Estimated by a model fitted to DFT

Formula; Functional; Remark; Result
Fm-3m Cu(100) on Pm-3m TbZn(111); surrogate r2SCAN+rVV10; -; work per unit area to separate the interface into two free surfaces 2.74 J/m2
R-3m Pt2Te3(0001) on Fm-3m ThSe(100); surrogate r2SCAN+rVV10; -; work per unit area to separate the interface into two free surfaces 0.99 J/m2
tetragonal Mo₅Ge₃(110) grown on half-Heusler TaRuSb(110); surrogate r2SCAN+rVV10; this method failed a lab check: work of separation; work per unit area to separate the interface into two free surfaces 3.33 J/m2
hexagonal Sc₅Ge₃(101̄0) grown on cubic ScAl₃(100); surrogate r2SCAN+rVV10; -; work per unit area to separate the interface into two free surfaces 2.48 J/m2
L12 ThRh₃(111) grown on orthorhombic SrCaSi(100); surrogate r2SCAN+rVV10; this method failed a lab check: work of separation; work per unit area to separate the interface into two free surfaces 2.28 J/m2
antiperovskite K₃OI(110) grown on antiperovskite K₃AuO(110); surrogate r2SCAN+rVV10; -; work per unit area to separate the interface into two free surfaces 0.77 J/m2
B-ended ScB₂(0001) with an Al(111) overlayer; surrogate r2SCAN+rVV10; this method has passed no lab check, and failed one on pairs that react; reversible work per unit area to separate the interface into two free surfaces 3.65 J/m2
orthorhombic Ta₃S₂(010) grown on body-centered tetragonal In(001); surrogate r2SCAN+rVV10; -; work per unit area to separate the interface into two free surfaces 0.48 J/m2
orthorhombic Y₃TaO₇(010) grown on α-B₆O(011̄2); surrogate r2SCAN+rVV10; -; work per unit area to separate the interface into two free surfaces 1.42 J/m2
η′-Cu₆Sn₅(001) grown on tetragonal Ba₄Sb₂O(001); surrogate r2SCAN+rVV10; this method failed a lab check: work of separation; work per unit area to separate the interface into two free surfaces 1.24 J/m2
cubic HfB₁₂(100) grown on SiC(110) [F4̄3m]; surrogate r2SCAN+rVV10; this method failed a lab check: work of separation; work per unit area to separate the interface into two free surfaces 3.85 J/m2
hexagonal ScB₂(0001) grown on γ′-Cu₃Al(001); surrogate r2SCAN+rVV10; -; work per unit area to separate the interface into two free surfaces 3.89 J/m2
W-ended WC(0001) with a Co(0001) overlayer; surrogate r2SCAN+rVV10; this method has passed no lab check, and failed one on pairs that react; reversible work per unit area to separate the interface into two free surfaces 5.42 J/m2
fcc Cu(110) grown on trigonal La₂O₃(011̄1); surrogate r2SCAN+rVV10; this method failed a lab check: work of separation; work per unit area to separate the interface into two free surfaces 1.04 J/m2
tetragonal CoGa₃(111) grown on rhombohedral GeSb₂Te₄(0001); surrogate r2SCAN+rVV10; this method failed a lab check: work of separation; work per unit area to separate the interface into two free surfaces 0.74 J/m2
bcc W(111) grown on orthorhombic ZnSb(001); surrogate r2SCAN+rVV10; this method failed a lab check: work of separation; work per unit area to separate the interface into two free surfaces 2.74 J/m2
cubic NaCl(100) grown on defect chalcopyrite ZnAl₂Se₄(001); surrogate r2SCAN+rVV10; -; work per unit area to separate the interface into two free surfaces 0.5 J/m2
pyrite-type CuS₂(100) grown on hexagonal Ti(101̄0); surrogate r2SCAN+rVV10; -; work per unit area to separate the interface into two free surfaces 5.65 J/m2
F-43m GaAs(100) on Fd-3m C(100); surrogate r2SCAN+rVV10; -; work per unit area to separate the interface into two free surfaces 3.6 J/m2
A15 Nb₃Au(100) grown on orthorhombic Ir₃Si₄(100); surrogate r2SCAN+rVV10; -; work per unit area to separate the interface into two free surfaces 3.99 J/m2
cubic Nb₃Sn(110) grown on tetragonal Ga₂AsP(112) [zincblende (110)]; surrogate r2SCAN+rVV10; this method failed a lab check: work of separation; work per unit area to separate the interface into two free surfaces 3.5 J/m2
C15 ZrW₂(111) grown on hexagonal Ti(0001); surrogate r2SCAN+rVV10; -; work per unit area to separate the interface into two free surfaces 5.68 J/m2
Cu3Au-type PaIr₃(100) grown on rhombohedral MoS₂(0001); surrogate r2SCAN+rVV10; this method failed a lab check: work of separation; work per unit area to separate the interface into two free surfaces 1.62 J/m2
C15 HfMo₂(100) grown on cubic Ba₃SnO(100); surrogate r2SCAN+rVV10; -; work per unit area to separate the interface into two free surfaces 2.5 J/m2
anti-ThCr2Si2-type Gd₂BiO₂(001) grown on B20 PdGa(110); surrogate r2SCAN+rVV10; -; work per unit area to separate the interface into two free surfaces 2.54 J/m2
monoclinic CuAl(001) grown on anti-ThCr2Si2-type La₂BiO₂(101); surrogate r2SCAN+rVV10; -; work per unit area to separate the interface into two free surfaces 1.52 J/m2
rhombohedral Bi(011̄2) grown on trigonal Co₂AlSi₂(0001); surrogate r2SCAN+rVV10; -; work per unit area to separate the interface into two free surfaces 1.34 J/m2
Pm-3m YZn(100) on Pna21 CdP2(100); surrogate r2SCAN+rVV10; this method failed a lab check: work of separation; work per unit area to separate the interface into two free surfaces 1.89 J/m2
rhombohedral Pt₂Te₃(0001) grown on monoclinic Zn₃Mo₂O₉(001); surrogate r2SCAN+rVV10; this method failed a lab check: work of separation; work per unit area to separate the interface into two free surfaces 0.29 J/m2
tetragonal V₅Si₃(110) grown on fcc Pd(111); surrogate r2SCAN+rVV10; -; work per unit area to separate the interface into two free surfaces 5 J/m2
Au(111) on ZrO2-ended BaZrO3(001) (cubic perovskite structure); surrogate r2SCAN+rVV10; this method failed a lab check: a work of adhesion's change between two substrates; reversible work per unit area to separate the interface into two free surfaces 0.89 J/m2
LiGaO₂(100) with a Sc(0001) overlayer; surrogate r2SCAN+rVV10; this method failed a lab check: a work of adhesion's change between two substrates; reversible work per unit area to separate the interface into two free surfaces 2.96 J/m2